Estimates for ideal, clean interfaces

cubic Pd3Sn(110)/cubic Cu3TaS4(110) junction
functional: ML-r²SCAN+rVV10
remark: this method failed a lab check: work of separation
work of separation: 1.46 J/m²

tetragonal CoSn2(100)/orthorhombic Cu2GeTe3(101) junction
functional: ML-r²SCAN+rVV10
work of separation: 0.92 J/m²

Fm-3m Cu(100) on Pnma Ni2Si(101)
functional: ML-r²SCAN+rVV10
work of separation: 3.5 J/m²

rhombohedral Sb(0001)/orthorhombic IrSi(010) junction
functional: ML-r²SCAN+rVV10
work of separation: 1.3 J/m²

hexagonal TaSi2(10-10)/hexagonal Pd2Si(10-10) junction
functional: ML-r²SCAN+rVV10
work of separation: 3.47 J/m²

P4/nmm ZrSiSe(001) on Fm-3m Cs2ZrCl6(100)
functional: ML-r²SCAN+rVV10
remark: this method failed a lab check: work of separation
work of separation: 0.17 J/m²

Cmcm BaPd(010) on P213 CoSi(111)
functional: ML-r²SCAN+rVV10
work of separation: 2.15 J/m²

β-BeO2H2(001)/rhombohedral YOF(0001) junction
functional: ML-r²SCAN+rVV10
work of separation: 0.64 J/m²

tetragonal Fe2B(101)/delafossite PtCoO2(0001) junction
functional: ML-r²SCAN+rVV10
work of separation: 5.48 J/m²

orthorhombic PtGe2(110)/cubic CoSi2(110) junction
functional: ML-r²SCAN+rVV10
work of separation: 2.04 J/m²

CsCl-type TmTl(110)/body-centered tetragonal In(101) junction
functional: ML-r²SCAN+rVV10
work of separation: 1.55 J/m²

I41/amd BaCu2O2(001) on Fm-3m CsH(100)
functional: ML-r²SCAN+rVV10
work of separation: 0.71 J/m²

hexagonal TaS2(0001)/rock-salt ThSe(100) junction
functional: ML-r²SCAN+rVV10
work of separation: 2.02 J/m²

film of Zr(0001) on RuO2(101)
functional: ML-r²SCAN+rVV10
remark: this method has passed no lab check, and failed one on pairs that react
work of separation: 6.05 J/m²

Cmce CoGe2(110) on P63/mmc Sr(10-11)
functional: ML-r²SCAN+rVV10
work of separation: 2.2 J/m²

I4/mmm SrGa4(101) on Pm-3m HoRh(111)
functional: ML-r²SCAN+rVV10
work of separation: 3.05 J/m²

C40 NbGe2(10-10)/rhombohedral SrCN2(11-20) junction
functional: ML-r²SCAN+rVV10
remark: this method failed a lab check: work of separation
work of separation: 1.03 J/m²

hexagonal Hf5Ge3(10-10)/tetragonal NdOBr(001) junction
functional: ML-r²SCAN+rVV10
remark: this method failed a lab check: work of separation
work of separation: 0.71 J/m²

α-V3S(100)/rock-salt ErAs(100) junction
functional: ML-r²SCAN+rVV10
work of separation: 2.28 J/m²

body-centered tetragonal In(001)/tetragonal NbP(101) junction
functional: ML-r²SCAN+rVV10
work of separation: 2 J/m²

Cmcm ScGe(001) on P63mc GaN(10-10)
functional: ML-r²SCAN+rVV10
remark: this method failed a lab check: work of separation
work of separation: 2.07 J/m²

Fm-3m PtIn2(110) on Fm-3m KCl(100)
functional: ML-r²SCAN+rVV10
remark: this method failed a lab check: work of separation
work of separation: 0.33 J/m²

trigonal Te(10-10)/tetragonal FeGa3(101) junction
functional: ML-r²SCAN+rVV10
work of separation: 1.69 J/m²

cubic ErSb(100)/hcp Tl(0001) junction
functional: ML-r²SCAN+rVV10
work of separation: 0.82 J/m²

film of Zr(0001) on β-gallia-type Al2O3(100)
functional: ML-r²SCAN+rVV10
remark: this method failed a lab check: a work of adhesion's change between two substrates
work of separation: 1.33 J/m²

I-4 ZnAl2Se4(100) on Pnma CaTiO3(010)
functional: ML-r²SCAN+rVV10
work of separation: 0.39 J/m²

Pmmn CuTe(001) on Pm-3m Pd3Sn(100)
functional: ML-r²SCAN+rVV10
work of separation: 1.71 J/m²

film of Ta(110) on NbN(110)
functional: ML-r²SCAN+rVV10
remark: this method has passed no lab check, and failed one on pairs that react
work of separation: 4.19 J/m²

rhombohedral PtTe(0001)/orthorhombic Ru5Si3(100) junction
functional: ML-r²SCAN+rVV10
work of separation: 2.06 J/m²

cubic ScS(100)/cubic CoAl(110) junction
functional: ML-r²SCAN+rVV10
work of separation: 1.85 J/m²

cubic Ca(110)/fcc Ag(100) junction
functional: ML-r²SCAN+rVV10
work of separation: 1.63 J/m²

tetragonal YB4(100)/cubic V3Sb(111) junction
functional: ML-r²SCAN+rVV10
work of separation: 3.12 J/m²